Crystal  Symmetry  System  Method  Remark  Result
orthorhombic K2BeSnSe4  Fddd  -  ML-r2SCAN meta-GGA  -  bulk modulus B 19.1 GPa
Cs2KCeF6  Fm-3m  -  ML-r2SCAN+U  -  hole effective mass 46 m₀
tetragonal HfSn2Se4  P42_12  -  ML-r2SCAN+rVV10  -  average LTC at room temperature excluding isotope scattering, from r2SCAN Boltzmann transport calculations 0.93 W m⁻¹ K⁻¹
amorphous As45La29Al26 oxide  -  -  ML-HSE06 hybrid DFT  a learned potential made the glass  estimated bandgap with tail states 5.08 eV
Ir  Fm-3m  dilute P solute  ML-r2SCAN meta-GGA  -  impurity solution energy relative to its pure element 1.24 eV
rhombohedral MgTiO3(10-14) on an orthorhombic LaScO3(001) substrate  -  -  ML-r2SCAN+rVV10  this method failed a lab check  work of separation 1.97 J m-2
orthorhombic CrB(010)/cubic In2O3(100) contact  -  -  ML-r2SCAN+rVV10 with HSE06 band edges  this method failed a lab check  electron Schottky barrier -0.30 eV
tetragonal CoF2(100) on a cubic AlAs(110) substrate  -  -  ML-r2SCAN+rVV10  this method failed a lab check  work of separation 1.27 J m-2